Learned estimates of DFT results for real and hypothetical materials:

Q: What does ML-r²SCAN+rVV10 give for MoSi₂(110)/monolayer h-BN?
A: The work per unit area to rigidly separate the interface is 0.36 J/m^2.

Q: What does ML-DFT (r2SCAN) give for Ga₆Pt₅Sn in No. 71?
A: The heat of formation is -0.53 eV atom⁻¹.

Q: What does ML-DFT (r2SCAN) give for Sr₁₅Bi₂Te₂₁Ru₃O₁₁ in No. 15 (remark: without LO-TO splitting)?
A: The ω_max(Γ) is 604 cm⁻¹.

Q: What does ML-hybrid DFT (HSE06) give for CaSO₃ in No. 6?
A: The predicted band-gap energy is 5.91 eV.